{"formula": "AcLuO3(001)", "sg": "No. 113", "case": "from the bulk band edges", "xc": "ML-HSE06 hybrid DFT", "ionization potential (IP) [eV]": 5.02}